CaMg(O2)2 [P2_1/c, #14] | ML-r²SCAN shifted to the HSE06 gap | static index of refraction (electronic only) 1.7
BiIn3Te6 (bismuth indium telluride) [Pnma, #62] | ML-r²SCAN+rVV10 shifted to the HSE06 gap | static index of refraction (electronic only) 3.7
GePtC4S12 [Pc, #7] | ML-r²SCAN+rVV10 shifted to the HSE06 gap | static index of refraction (electronic only) 2.6
Li2HfAs2 [P-3m1] | ML-r²SCAN shifted to the HSE06 gap | static index of refraction (electronic only) 3.6
TlPb2PuI8 [P2/m] | ML-r²SCAN+rVV10 shifted to the HSE06 gap | static index of refraction (electronic only) 2.1
NaYAs2O7 [C2, #5] | ML-r²SCAN+U shifted to the HSE06 gap | static index of refraction (electronic only) 1.7
GeSb(PO4)3 [R3c] | ML-r²SCAN shifted to the HSE06 gap | static index of refraction (electronic only) 1.6
Li21YAl7N15 [Ibam] | ML-r²SCAN shifted to the HSE06 gap | static index of refraction (electronic only) 2.1